At the ML-r2SCAN+rVV10 level, ZnCaBaSbAs (C2/c) shows a bulk elastic modulus of 40.6 GPa.

At the ML-r²SCAN level, Sn2La4O9 (C2) shows a bulk elastic modulus of 96 GPa.